# Estimates from a network trained on simulations for materials that may not exist (not first-principles results)

ML-r²SCAN+rVV10 with HSE06 band edges run on Au(100)/CaGeN₂(001) interface (remark: this method failed a lab check) finished: n-type Schottky barrier = 2.84 eV
ML-r²SCAN+rVV10 with HSE06 band edges run on Nb(110)/SrZn₂As₂(0001) interface (remark: this method failed a lab check) finished: n-type Schottky barrier = 0.42 eV
ML-r²SCAN+rVV10 with HSE06 band edges run on TiAl₃(001)/Rb₂PtC₂(112̄0) interface (remark: this method failed a lab check) finished: n-type Schottky barrier = 0.38 eV
ML-r²SCAN+rVV10 with HSE06 band edges run on Mo(110)/monoclinic ZrO₂(111̄) interface (remark: this method failed a lab check) finished: n-type Schottky barrier = 1.28 eV